Predictions of a model fitted to DFT for materials that may not exist:

Compound  Theory  Remark  CBM of the second layer relative to the first layer [eV]
Bi$_{0.5}$La$_{0.5}$ScO$_3$/PbTiO$_3$ interface on a (001) SrTiO$_3$ substrate  an ML model of a dielectric-dependent hybrid+SOC  this method failed a lab check  -1.21
AgNbO$_3$/PbTiO$_3$ interface on a (001) LSAT substrate  an ML model of a dielectric-dependent hybrid+SOC  this method failed a lab check  0.54